Output of a DFT surrogate for materials that may not exist (not first-principles results)

Bi$_2$VTa$_5$ (P-4m2) by ML-DFT (r2SCAN) → modulus of rigidity (G) 73 GPa
Bi$_3$Ti$_4$Te (P-6m2) by ML-r2SCAN+rVV10 → modulus of rigidity (G) 46.0 GPa